Learned estimates of DFT results for real and hypothetical materials.

Calculations on CoAl (110) bonded to HfSi2 (111) (C49 type) with ML-r²SCAN+rVV10 (remark: this method failed a lab check) yield a work of separation W_sep of 3.11 J m⁻².

With ML-r²SCAN+rVV10, we obtain for Zr (0001) bonded to B-terminated VB2 (0001) (aluminium diboride type) (remark: this method failed a lab check) a work of separation W_sep of 5.86 J m⁻².

Calculations on Pd (001) bonded to N-terminated Ta2N (0001) (ε-Fe2N type) with ML-r²SCAN+rVV10 (remark: this method failed a lab check) yield a work of separation W_sep of 2.44 J m⁻².

Calculations on Cu(001) on HfSiO4(101) (zircon structure) with ML-r²SCAN+rVV10 (remark: this method failed a lab check) yield a work of separation W_sep of 1.25 J m⁻².

Calculations on Mg(0001) on KCl(110) (rock salt structure) with ML-r²SCAN+rVV10 (remark: this method failed a lab check) yield a work of separation W_sep of 0.25 J m⁻².

Calculations on Au (111) bonded to NbB (111) (CrB type) with ML-r²SCAN+rVV10 (remark: this method failed a lab check) yield a work of separation W_sep of 2.95 J m⁻².

Calculations on Ga (010) bonded to NiSi (011) (MnP type) with ML-r²SCAN+rVV10 (remark: this method failed a lab check) yield a work of separation W_sep of 2.25 J m⁻².

Calculations on Pt (111) bonded to Ta2Si (101) (CuAl2 type) with ML-r²SCAN+rVV10 (remark: this method failed a lab check) yield a work of separation W_sep of 5.26 J m⁻².

With ML-r²SCAN+rVV10, we obtain for Ni (001) bonded to Ta2Si (112) (CuAl2 type) (remark: this method failed a lab check) a work of separation W_sep of 4.79 J m⁻².

With ML-r²SCAN+rVV10, we obtain for RuAl (110) bonded to SiO2 (101) (α-cristobalite structure) (remark: this method failed a lab check) a work of separation W_sep of 0.30 J m⁻².

Calculations on Cu (111) bonded to SiO2 (001) (α-cristobalite structure) with ML-r²SCAN+rVV10 (remark: this method failed a lab check) yield a work of separation W_sep of 1.62 J m⁻².

With ML-r²SCAN+rVV10, we obtain for Sb (0001) bonded to Na2O (111) (antifluorite type) (remark: this method failed a lab check) a work of separation W_sep of 0.32 J m⁻².

With ML-r²SCAN+rVV10, we obtain for Cr(110) on MoB(112) (α-MoB structure) (remark: this method failed a lab check) a work of separation W_sep of 4.48 J m⁻².

Calculations on Mg (0001) bonded to Al-terminated V2AlC (0001) (211 MAX type) with ML-r²SCAN+rVV10 (remark: this method failed a lab check) yield a work of separation W_sep of 1.79 J m⁻².

Calculations on Os (0001) bonded to Hf-terminated SrHfO3 (010) (orthorhombic perovskite type) with ML-r²SCAN+rVV10 (remark: this method failed a lab check) yield a work of separation W_sep of 1.61 J m⁻².

With ML-r²SCAN+rVV10, we obtain for Ca (111) bonded to YTaO4 (010) (M′-fergusonite type) (remark: this method failed a lab check) a work of separation W_sep of 1.02 J m⁻².

With ML-r²SCAN+rVV10, we obtain for Nb(110) on BeAl2O4(101) (olivine structure) (remark: this method failed a lab check) a work of separation W_sep of 1.92 J m⁻².

With ML-r²SCAN+rVV10, we obtain for Au (111) bonded to MgF2 (100) (rutile type) (remark: this method failed a lab check) a work of separation W_sep of 0.29 J m⁻².

Calculations on V(110) on TiC(001) (rock salt structure) with ML-r²SCAN+rVV10 (remark: this method failed a lab check) yield a work of separation W_sep of 4.19 J m⁻².

With ML-r²SCAN+rVV10, we obtain for CuZn (110) bonded to LaInO3 (001) (orthorhombic perovskite type) (remark: this method failed a lab check) a work of separation W_sep of 1.35 J m⁻².

With ML-r²SCAN+rVV10, we obtain for Pt3Sn (111) bonded to Sn-terminated CaSnO3 (010) (orthorhombic perovskite type) (remark: this method failed a lab check) a work of separation W_sep of 1.69 J m⁻².

Calculations on Ir (111) bonded to Ta2O5 (111) (B-type pentoxide type) with ML-r²SCAN+rVV10 (remark: this method failed a lab check) yield a work of separation W_sep of 1.23 J m⁻².

With ML-r²SCAN+rVV10, we obtain for Re (0001) bonded to Al-terminated AlB2 (0001) (aluminium diboride type) (remark: this method failed a lab check) a work of separation W_sep of 4.17 J m⁻².

Calculations on TiAl (101) bonded to HfN (001) (rock salt type) with ML-r²SCAN+rVV10 (remark: this method failed a lab check) yield a work of separation W_sep of 2.71 J m⁻².

Calculations on Ga (010) bonded to Mo2C (101) (ζ-Fe2N type) with ML-r²SCAN+rVV10 (remark: this method failed a lab check) yield a work of separation W_sep of 2.98 J m⁻².

Calculations on Ag (001) bonded to Mo-terminated Mo3Si (001) (A15 type) with ML-r²SCAN+rVV10 (remark: this method failed a lab check) yield a work of separation W_sep of 2.50 J m⁻².

Calculations on Al3Sc (111) bonded to IrSi (011) (MnP type) with ML-r²SCAN+rVV10 (remark: this method failed a lab check) yield a work of separation W_sep of 2.89 J m⁻².

With ML-r²SCAN+rVV10, we obtain for Pt(111) on TiB(210) (FeB structure) (remark: this method failed a lab check) a work of separation W_sep of 5.04 J m⁻².

Calculations on Ta(110) on LiYF4(101) (scheelite structure) with ML-r²SCAN+rVV10 (remark: this method failed a lab check) yield a work of separation W_sep of 0.72 J m⁻².

With ML-r²SCAN+rVV10, we obtain for Rh (001) bonded to Ga2O3 (010) (β-gallia structure) (remark: this method failed a lab check) a work of separation W_sep of 2.36 J m⁻².

With ML-r²SCAN+rVV10, we obtain for Bi(0001) on MgO(110) (rock salt structure) (remark: this method failed a lab check) a work of separation W_sep of 0.54 J m⁻².

Calculations on Ag (111) bonded to C-terminated Ti3AlC (111) (antiperovskite type) with ML-r²SCAN+rVV10 (remark: this method failed a lab check) yield a work of separation W_sep of 2.44 J m⁻².